* paralstonite Ba0.5Ca0.5CO3, hydrogen in an interstitial position, in the growth that favours it most: ML-r2SCAN with HSE06 band edges (remark: further charges may be stable) ΔH_f (E_F = E_VBM + E_g/2) 1.9 eV
* Cd1 Se1 (space group P4/nmm), selenium vacancy, in the growth that favours it most: ML-r2SCAN+rVV10 with HSE06 band edges (remark: further charges may be stable) ΔH_f (E_F = E_VBM + E_g/2) 0.9 eV
* Bi1 Sb3 Te6 (space group Cm), manganese dopant on an antimony site, in the growth that favours it most: ML-r2SCAN+rVV10 with HSE06 band edges (remark: further charges may be stable) ΔH_f (E_F = E_VBM + E_g/2) 0.0 eV
* Be2 Se3 Zn1 (space group Cc), aluminum dopant on a zinc site, in the growth that favours it most: ML-r2SCAN with HSE06 band edges (remark: further charges may be stable) ΔH_f (E_F = E_VBM + E_g/2) 0.3 eV
* Ba2 In5 P5 (space group Pnma), sulfur dopant on a phosphorus site, in the growth that favours it most: ML-r2SCAN+rVV10 with HSE06 band edges (remark: further charges may be stable) ΔH_f (E_F = E_VBM + E_g/2) 1.2 eV
* O8 Sn3 Zr1 (space group Immm), scandium dopant on a tin site, in the growth that favours it most: ML-r2SCAN with HSE06 band edges (remark: further charges may be stable) ΔH_f (E_F = E_VBM + E_g/2) 0.9 eV
* Bi2Se3 (space group R-3m), interstitial H, in the growth that favours it most: ML-r2SCAN+rVV10 with HSE06 band edges (remark: further charges may be stable) ΔH_f (E_F = E_VBM + E_g/2) 1.1 eV
* wurtzite-stannite Cu2CdSiSe4, phosphorus dopant on a silicon site, in the growth that favours it most: ML-r2SCAN with HSE06 band edges (remark: further charges may be stable) ΔH_f (E_F = E_VBM + E_g/2) 1.6 eV
* Ag1 Ba1 In4 Sb1 Te6 (space group R3), copper dopant on an indium site: an ML model of the study of a defect (r2SCAN+rVV10, against HSE06's band edges) (remark: further charges may be stable) defect formation energy (DFE) with E_F at the center of the band gap, under defect-favoring growth conditions 1.0 eV
* CdBeS2 (space group I-42d), N on S's site: an ML model of the study of a defect (r2SCAN+rVV10, against HSE06's band edges, with one trapped carrier's self-interaction removed) (remark: further charges may be stable) defect formation energy (DFE) with E_F at the center of the band gap, under defect-favoring growth conditions 2.1 eV
* O8 Si1 Zr2 (space group P21/m), fluorine dopant on an oxygen site, in the growth that favours it most: ML-r2SCAN with HSE06 band edges (remark: further charges may be stable) ΔH_f (E_F = E_VBM + E_g/2) 0.7 eV
* h-YInO3, hydrogen in an interstitial position, in the growth that favours it most: ML-r2SCAN with HSE06 band edges (remark: further charges may be stable) ΔH_f (E_F = E_VBM + E_g/2) 0.1 eV
* O2 S1 Se1 Sr2 Zn2 (space group P3m1), aluminum dopant on a zinc site, in the growth that favours it most: ML-r2SCAN with HSE06 band edges (remark: further charges may be stable) ΔH_f (E_F = E_VBM + E_g/2) 2.2 eV
* Ge1 Hf3 O8 (space group I-42m), dysprosium dopant on a hafnium site, in the growth that favours it most: ML-r2SCAN with HSE06 band edges (remark: further charges may be stable) ΔH_f (E_F = E_VBM + E_g/2) -0.5 eV
* Bi1 Hg4 S4 Tl1 (space group P-3m1), iron in an interstitial position: an ML model of the study of a defect (r2SCAN+rVV10, against HSE06's band edges) (remark: further charges may be stable) defect formation energy (DFE) with E_F at the center of the band gap, under defect-favoring growth conditions 1.3 eV
* ordered SiSe0.5S1.5 (space group Cm), fluorine dopant on a selenium site, in the growth that favours it most: ML-r2SCAN+rVV10 with HSE06 band edges (remark: further charges may be stable) ΔH_f (E_F = E_VBM + E_g/2) 1.8 eV